Estimates, from a fitted model

Columns: ML-estimated modulus of compression [GPa]; ML-estimated melting point [kelvins]; ML-estimated indentation hardness [GPa]
P3Pd5, 151 1283 3.99
CeRuBi5, 58 1029 1.56
KH4C3Se3N3O, 11.5 490 1.27
SiAs5, 37.4 790 3.15
Mn2N, 144 1545 9.2
NaH0.46F0.54, 31.8 946 1.09
Ba2.2Ca0.8MoNbO8.5, 80 1741 4.75
ZnAgI4O12, 36.5 692 2.96
Mg3Bi0.995Te0.0092Se0.0008Cl0.995, 42.4 1004 1.61
ClH4As4O6Ta [P6/mmm], 24.0 681 2.57
NbTlSn3O9, 108 1617 6.8
RbSrF3, 42.7 1373 0.87
Cd2Ru1.97Rh0.03Se7, 67 1166 3.21
EuO2 [C2/m], 155 2055 7.3
In1.9Mo5.4Ta0.6Se6, 44.2 1375 2.76
TiFeSb, 114 1583 6.4